Approximate values from a learned model for materials that may not exist (not calculations):

With ML-r2SCAN+U, we obtain for GaAg$_3$AsPO$_8$ (P$\bar{1}$) an estimated electronic band gap of 1.4 eV.
With ML-r2SCAN with HSE06 band edges, we obtain for the TiPt$_8$/SiGe(001) contact (remark: this method failed a lab check) an electron barrier height of 0.8 eV.